Properties predicted by machine learning for possibly hypothetical materials (not simulated directly).

We ran ML-r2SCAN+rVV10 with HSE06 band edges on Fm-3m Au(111) on F-43m GaN(110) (remark: this method failed a lab check) and found that its electron barrier is 1.16 eV.
We ran ML-r2SCAN+rVV10 with HSE06 band edges on hexagonal Ti(0001) deposited on trigonal BaMg$_{2}$Sb$_{2}$(10$\bar{1}$1) (remark: this method failed a lab check) and found that its electron barrier is 0.09 eV.
We ran ML-r2SCAN+rVV10 with HSE06 band edges on L21 Co$_{2}$MnGe(111) deposited on orthorhombic Ba$_{2}$ZnBi$_{2}$(010) (remark: this method failed a lab check) and found that its electron barrier is 0.09 eV.
When P63/mmc PdTe(10-10) on I-42d AgInTe2(110) is calculated with ML-r2SCAN+rVV10 with HSE06 band edges (remark: this method failed a lab check), the electron barrier is 0.37 eV.
When fcc Au(111) deposited on tetragonal InGaAs$_{2}$(100) [zincblende (110)] is calculated with ML-r2SCAN+rVV10 with HSE06 band edges (remark: this method failed a lab check), the electron barrier is 0.12 eV.
We ran ML-r2SCAN+rVV10 with HSE06 band edges on orthorhombic Cr$_{3}$C$_{2}$(001) deposited on hexagonal WS$_{2}$(0001) (remark: this method failed a lab check) and found that its electron barrier is 0.64 eV.
When tetragonal SrGa$_{4}$(101) deposited on rhombohedral CaPdF$_{6}$(01$\bar{1}$2) is calculated with ML-r2SCAN+rVV10 with HSE06 band edges (remark: this method failed a lab check), the electron barrier is 0.88 eV.
We ran ML-r2SCAN+rVV10 with HSE06 band edges on R32 Ni3Se2(10-11) on P3121 GeO2(10-11) (remark: this method failed a lab check) and found that its electron barrier is 1.61 eV.
We ran ML-r2SCAN+rVV10 with HSE06 band edges on tetragonal CuAu(110) deposited on cubic FeS$_{2}$(100) (remark: this method failed a lab check) and found that its electron barrier is 0.47 eV.
We ran ML-r2SCAN+rVV10 with HSE06 band edges on hexagonal WN(0001) deposited on tetragonal HgCdTe$_{2}$(001) [zincblende (100)] (remark: this method failed a lab check) and found that its electron barrier is -0.33 eV.
We ran ML-r2SCAN+rVV10 with HSE06 band edges on cubic TbHg(110) deposited on cubic GeTe(110) (remark: this method failed a lab check; 4f levels left out) and found that its electron barrier is 0.25 eV.
When rhombohedral Bi(01$\bar{1}$2) deposited on half-Heusler VFeSb(110) is calculated with ML-r2SCAN+rVV10 with HSE06 band edges (remark: this method failed a lab check), the electron barrier is 0.68 eV.